GaN(000-1) covered by Zr3Ga2 / ML-r²SCAN with HSE06 band edges (remark: this method failed a lab check) / φ_Bn 0.89 eV
Zr6Fe2O (Fm-3m, No. 225) / ML-r2SCAN (remark: without LO-TO splitting) / highest-frequency Γ mode without LO–TO splitting 391 cm^-1
Ge/In0.125Al0.25Ga0.625As (substrate: GaAs(001)) / ML-HSE06+SOC (remark: this method failed a lab check) / VBO (Ge − In0.125Al0.25Ga0.625As) 0.66 eV
Cu2MoAs2O8 (C2/c, No. 15), vacancy-mediated Cu self-diffusion, ion charge: 2, path: the easiest / ML-HSE06 on a learned potential's paths / migration energy 1.18 eV
YAlN2 (Pmc21, No. 26) / ML-r2SCAN / static relative permittivity 13.2
CuCrTaS4(011) surface (Imma, No. 74) / ML-r2SCAN / ΔE_ads(CO) at the r²SCAN level -1.10 eV
LiPuO2(AsO4) (P-1, No. 2) / ML-r2SCAN / incompressibility 40.5 GPa
Rb4La2O5(11-1) surface (C2/c, No. 15), from the bulk band edges / ML-HSE06 / ionisation energy 3.29 eV
a-Al2O3 covered by crystalline NbVC2 / ML-r2SCAN (remark: a learned potential made the glass) / rigid work of separation 1.02 J m⁻²
MgAl2SiC3 (Pmn21, No. 31) / ML-r2SCAN / CBM effective mass 0.42 m₀
Cd3Ni3IrRu2Pt5 (R3) / ML-r2SCAN / E_form -0.08 eV atom⁻¹
1L-HfS2 contacted by In(101) / ML-r²SCAN+rVV10 / unrelaxed W_sep 0.50 J m⁻²
a-Fe85Si9B6 / ML-r2SCAN (remark: a learned potential made the glass) / density 7.27 g/cm³
Zr2Hg3In3 (P4mm) / ML-r²SCAN+rVV10 / rigidity modulus 41.9 GPa
BaBr2(001) with a FeCo(110) overlayer / ML-r²SCAN+rVV10 with HSE06 band edges (remark: this method failed a lab check) / φ_Bn 1.77 eV
InHfSbS5 (P21/m) / ML-r2SCAN / optical dielectric constant 8.02